Values estimated by a neural network for materials that may not exist (not calculations).

Crystal; Space group; System; Theory; Remark; Result
amorphous Co91Al6Zn3 oxide; -; -; ML-r2SCAN+rVV10; a learned potential made the glass; formation energy per atom -1.65 eV per atom
BaN₂O₇Zn; P1̄, No. 2; -; ML-r2SCAN+U; -; K_0 42.4 GPa
AuS₃SnY; Pnma, No. 62; -; ML-r2SCAN+rVV10; -; hole eff. mass 0.53 m₀
AgCa₂ScTe₄; P2/m, No. 10; -; ML-HSE06; -; ε_∞ 8.1
BeK₂Na₂P₂; C2/m, No. 12; -; ML-r2SCAN+rVV10; without LO-TO splitting; ω_max(Γ) 891 1/cm
a-ZrO₂ covered by CuTc, with 7 interfacial O atoms per nm²; -; -; ML-r2SCAN; a learned potential made the glass; work of adhesion W_ad for rigid separation 2.75 J/m²
melt-quenched amorphous Ti-Si-Mg-O (cation ratio Ti:Si:Mg = 72:19:9); -; -; ML-HSE06; a learned potential made the glass; predicted band gap (tail states included) 4.00 eV
In₂MgN₄Si; Pmn2₁, No. 31; (210) facet; ML-r2SCAN+rVV10; -; surface formation energy 1.89 J/m²
AcInPtS₃; P2₁2₁2₁, No. 19; (001) facet; ML-r2SCAN+rVV10; -; surface formation energy 0.73 J/m²
Na3Mg4VIn8F24; C2/m; -; ML-HSE06; -; predicted band gap E_g 2.36 eV
Co₂OY; R3̄m, No. 166; -; ML-r2SCAN; -; predicted band gap E_g 0.00 eV
hexagonal Co(101̄0) deposited on cubic La₂O₃(110); -; -; ML-r2SCAN+rVV10 with HSE06 band edges; this method failed a lab check; electron barrier height 1.58 eV
melt-quenched amorphous SiC₀.₄₄₉ (1.514 g/cc); -; -; ML-r2SCAN+rVV10; a learned potential made the glass; formation energy per atom 0.42 eV per atom
Na2Ho2Er2TeO10; P21/c; -; ML-r2SCAN; -; static relative permittivity 13.3
zirconium nitride bromide; R3̄m, No. 166; point defect S_N; ML-r2SCAN+rVV10 with HSE06 band edges; further charges may be stable; (0/-1) level relative to the valence band maximum 2.36 eV
amorphous B60Sr30Si10 oxide; -; -; ML-r2SCAN+rVV10; a learned potential made the glass; mass density 3.09 g/cm^3
AuBiS₂; Pm, No. 6; -; ML-r2SCAN; -; formation enthalpy -0.22 eV per atom
amorphous Al37Ni34Ge29 oxide; -; -; ML-r2SCAN with HSE06's shift; "a learned potential made the glass; this method failed a lab check"; predicted Tauc gap 4.35 eV
CdSSe (Se fraction 0.125)/InAs heterojunction grown on In₀.₅Al₀.₅As(001); -; -; ML-HSE06 + SOC; this method failed a lab check; conduction band offset of InAs with respect to CdS₀.₈₇₅Se₀.₁₂₅ -0.24 eV
CdInSbSe; R3m; Se vacancy; ML-DD-RSH-CAM; further charges may be stable; (+1/0) level relative to the valence band maximum 0.37 eV
interface between Ag(111) and Si₂N₂O(110) (sinoite structure); -; -; ML-r2SCAN+rVV10 with HSE06 band edges; -; electron barrier height 4.32 eV
CrLi₄O₆Re; C2, No. 5; at a temperature of 300 K; ML-r2SCAN+U; -; isotopically pure lattice thermal conductivity 5.3 W/m-K
BiGaHRb; P3m1, No. 156; -; ML-r2SCAN+rVV10; -; hole eff. mass 0.33 m₀
AlAsSb (Sb fraction 0.4375)/In₀.₄₃₇₅Al₀.₃₁₂₅Ga₀.₂₅As heterojunction grown on In₀.₉₃₇₅Ga₀.₀₆₂₅P(110); -; -; ML-HSE06 + SOC; this method failed a lab check; conduction band offset of In₀.₄₃₇₅Al₀.₃₁₂₅Ga₀.₂₅As with respect to AlAs₀.₅₆₂₅Sb₀.₄₃₇₅ -0.48 eV
Ca4Zn6Si10As5P15; P-1; -; ML-r2SCAN; -; ε_∞ (r2SCAN) 10.3
interface between Li(110) and ZnO(101̄0) (wurtzite structure); -; -; ML-r2SCAN+rVV10 with HSE06 band edges; -; electron barrier height -0.33 eV
B₅Li₂MnO₁₀; P2₁/c, No. 14; (010) facet; an ML model of the study of adsorption in HSE06 (starting from r2SCAN's structures); -; ΔE_ads(OH) at the HSE06 level 1.48 eV
LuAl3(GaO3)4; P21; at 300 K; ML-r2SCAN; -; isotopically pure lattice thermal conductivity 9.0 W/m-K
C₁₉H₁₃ClO₂; P2₁, No. 4; (111̄) facet, from the bulk band edges; ML-HSE06; -; E_vac − E_VBM 5.88 eV
Ba₂Ge₃InPd₄; P4̄m2, No. 115; -; ML-r2SCAN; -; predicted band gap E_g 0.00 eV
BCs₂NaP₂; C2/m, No. 12; (101̄) facet; ML-r2SCAN; -; E_vac − E_VBM 2.88 eV
Ge₄SSnTe₄; R3m, No. 160; (112̄3) facet; an ML model of the study of adsorption in HSE06+D4 (starting from r2SCAN+rVV10's structures); -; adsorption energy of sulfur from HSE06 with the D4 dispersion correction 0.33 eV